{"formula": "P63mc InN(10-10) on R-3c ScBO3(10-11)", "xc": "ML-r2SCAN+rVV10 with HSE06 band edges", "VBO (InN − ScBO3) [eV]": 2.37}
{"formula": "Ge2As2Te5 (0001) grown on cubic CdS (110)", "xc": "ML-r2SCAN+rVV10 with HSE06 band edges", "VBO (Ge2As2Te5 − CdS) [eV]": 1.40}